crystal & symmetry & system & theory & result \\
\hline
CuScO2 & P63/mmc & at 300 K & ML-r2SCAN & isotopically pure lattice thermal conductivity 26.1 W/(m K) \\
Ag1 Al1 Mg2 S4 & Cm, #8 & calculated at 300 K & ML-r2SCAN & isotopically pure lattice thermal conductivity 2.17 W/(m K) \\
Ir1 Mn5 O12 & C2/m, #12 & calculated at 300 K & ML-r2SCAN+U+rVV10 & isotopically pure lattice thermal conductivity 61 W/(m K) \\
Hg2 S3 Zn1 & Cmc2$_{1}$, #36 & calculated at 300 K & ML-r2SCAN & isotopically pure lattice thermal conductivity 0.74 W/(m K) \\
Cs2Hf2As2SeO & P21/m & - & ML-r2SCAN+rVV10 & mean lattice thermal conductivity with one isotope of each element at 300 K by the Boltzmann equation in r2SCAN 1.97 W/(m K) \\
Li1 P1 Sr1 & P6$_{3}$/mmc, #194 & temperature: 300 & ML-r2SCAN & mean lattice thermal conductivity with one isotope of each element at 300 K by the Boltzmann equation in r2SCAN 3.9 W/(m K) \\
Cr1 O4 Sb1 & I4$_{1}$md, #109 & calculated at 300 K & ML-r2SCAN & isotopically pure lattice thermal conductivity 40 W/(m K) \\
Ba5 Mn1 Pt5 S12 Zn1 & C2/m, #12 & calculated at 300 K & ML-r2SCAN & isotopically pure lattice thermal conductivity 0.96 W/(m K) \\
Al2 Na2 O10 Te1 Tm2 & P2$_{1}$/c, #14 & calculated at 300 K & ML-r2SCAN & isotopically pure lattice thermal conductivity 4.8 W/(m K) \\
In3 Li1 O5 & P1, #1 & temperature: 300 & ML-r2SCAN & mean lattice thermal conductivity with one isotope of each element at 300 K by the Boltzmann equation in r2SCAN 6.6 W/(m K) \\
Ca4 K1 O1 Sb3 & I4/mcm, #140 & calculated at 300 K & ML-r2SCAN+rVV10 & isotopically pure lattice thermal conductivity 2.36 W/(m K) \\
Al1 Ga1 S3 & C2/m, #12 & temperature: 300 & ML-r2SCAN & mean lattice thermal conductivity with one isotope of each element at 300 K by the Boltzmann equation in r2SCAN 9.9 W/(m K) \\
Hf1 N4 Ta1 Tb1 & Pnma, #62 & calculated at 300 K & ML-r2SCAN & isotopically pure lattice thermal conductivity 6.6 W/(m K) \\
Al2 Ge1 S1 & I$\bar{4}$2d, #122 & - & ML-r2SCAN+rVV10 & mean lattice thermal conductivity with one isotope of each element at 300 K by the Boltzmann equation in r2SCAN 19.2 W/(m K) \\
Al3 Ga1 O8 Ta2 & Imma, #74 & calculated at 300 K & ML-r2SCAN+U & isotopically pure lattice thermal conductivity 11.6 W/(m K) \\
Al2 Ga1 Se1 Te2 & P$\bar{1}$, #2 & - & ML-r2SCAN+D4 & mean lattice thermal conductivity with one isotope of each element at 300 K by the Boltzmann equation in r2SCAN 6.4 W/(m K) \\
Ag6 Li3 Na3 P4 & R$\bar{3}$m, #166 & - & ML-r2SCAN & mean lattice thermal conductivity with one isotope of each element at 300 K by the Boltzmann equation in r2SCAN 1.00 W/(m K) \\
Lu2 Po2 Te1 & Immm, #71 & temperature: 300 & ML-r2SCAN+rVV10 & mean lattice thermal conductivity with one isotope of each element at 300 K by the Boltzmann equation in r2SCAN 3.13 W/(m K) \\
La1 O4 Tc1 & C2/c, #15 & calculated at 300 K & ML-r2SCAN & isotopically pure lattice thermal conductivity 3.4 W/(m K) \\
CuInSi2P4 & I-4 & at 300 K & ML-r2SCAN & isotopically pure lattice thermal conductivity 20.9 W/(m K) \\
Ca1 Cs1 In1 S3 & C2/c, #15 & calculated at 300 K & ML-r2SCAN & isotopically pure lattice thermal conductivity 1.18 W/(m K) \\
As1 Bi1 S1 Se2 & R3m, #160 & - & ML-r2SCAN & mean lattice thermal conductivity with one isotope of each element at 300 K by the Boltzmann equation in r2SCAN 1.50 W/(m K) \\
Ga1 N3 Y2 & P6$_{3}$mc, #186 & temperature: 300 & ML-r2SCAN & mean lattice thermal conductivity with one isotope of each element at 300 K by the Boltzmann equation in r2SCAN 15.4 W/(m K) \\
Ge1 In2 Te1 & I$\bar{4}$2d, #122 & temperature: 300 & ML-r2SCAN & mean lattice thermal conductivity with one isotope of each element at 300 K by the Boltzmann equation in r2SCAN 5.7 W/(m K) \\
Ag1 O8 Te2 Y1 & I$\bar{4}$, #82 & calculated at 300 K & ML-r2SCAN & isotopically pure lattice thermal conductivity 2.20 W/(m K) \\
Al1 B2 La1 O6 & C2/c, #15 & calculated at 300 K & ML-r2SCAN & isotopically pure lattice thermal conductivity 5.3 W/(m K) \\
As6 Cs4 Fr2 O18 Sn3 & P$\bar{3}$, #147 & calculated at 300 K & ML-r2SCAN+rVV10 & isotopically pure lattice thermal conductivity 1.39 W/(m K) \\
TmZnAsO & P4/nmm & at 300 K & ML-r2SCAN & isotopically pure lattice thermal conductivity 5.2 W/(m K) \\
Ba1 Ca2 O4 Zn1 & Cmcm, #63 & calculated at 300 K & ML-r2SCAN & isotopically pure lattice thermal conductivity 4.8 W/(m K) \\
O3 Sn1 Zn1 & R$\bar{3}$, #148 & calculated at 300 K & ML-r2SCAN+U & isotopically pure lattice thermal conductivity 7.1 W/(m K) \\
olivine Tm$_{2}$ZnS$_{4}$ & - & calculated at 300 K & ML-r2SCAN & isotopically pure lattice thermal conductivity 4.6 W/(m K) \\
Cd3Si5B12As5P3 & R3m & at 300 K & ML-r2SCAN & isotopically pure lattice thermal conductivity 13.8 W/(m K) \\